Estimates from a network trained on simulations for possibly hypothetical materials (not first-principles results):

[ML-r²SCAN] B2InO6Y [No. 148]: bulk over shear modulus = 2.4